Estimates, from a fitted model

# ML-estimated shear modulus μ [gigapascals]; ML-estimated bulk modulus [GPa]
La₂BeO₄: 64 133
Mg₂CO₄: 64 110
DyBP2O8: 53 98
BaEuSb₂: 20.2 35.8
TaMnGe: 92 183
YAlCu₂: 37.6 94
NiMo₂C: 122 289
Sr(HO)₂: 19.6 31.8
TaNbY₂O₈: 73 168
LiAlCu₂: 43.6 90
HIO4: 14.2 21.2
Cs₀.₉₉Tl₀.₀₁OH: 7.9 17.2
Y₃NiPd₄: 36.1 108
LiNiSb₆O₄F₁₃: 16.5 32.3
Re₅PB₂: 148 347
MnGaCu₂: 42.7 108
Cu₃Al: 44.8 131
InClO2: 19.0 40.6
CaEu₂Se₄: 23.0 58
Ba₀.₄₂Ni₄Sn₃.₈₉Sb₈.₁₁: 43.0 76
Ni₂SnO₄: 74 189
BaSr₂Sb₂: 15.8 27.3
SrGd₂Sc₂O₇: 83 151
YCo₂P₂: 96 137